compound  method  remark  separation work [J/m²]
bilayer of GaSb2Te4  ML-r2SCAN+rVV10  this method failed a lab check  0.330